Machine-learning estimates (not first-principles results).

When rhombohedral AlBr3 [R-3c, no. 167] is calculated with ML-HSE06, the electronic permittivity is 3.97.
We ran ML-r²SCAN on rhombohedral MgTiF6 [R-3, no. 148] and found that its static dielectric constant is 6.28.